formula	space group	theory	electron effective mass m* [m₀]
Cs2H2S	C2/c, no. 15	ML-DFT (r2SCAN)	0.8
RbCo2SbBr8	R-3	ML-r2SCAN+U+rVV10	12
C9H13AgBr2N4S	P-1, no. 2	ML-r2SCAN+rVV10	5
talc-1A (H2Mg3O12Si4)	-	ML-r2SCAN+rVV10	0.5